## BaAsF₅ (P2₁/c)
ML-DFT-HSE06 results
predicted E_g: 6.69 eV

## P6/mmm Li3N(10-10) on I41/a BaWO4(001)
ML-r2SCAN+rVV10 with HSE06 band edges results
valence band lineup (film measured from the substrate): 4.52 eV

## SiSb₂Te₄ (2L)
ML-r2SCAN+rVV10 results
remark: this method failed a lab check
work of adhesion: 0.329 J m⁻²

## Tl9In3SiGe3Bi6Te2 (P63/mmc)
ML-DFT-r2SCAN results
G-modulus: 12.4 GPa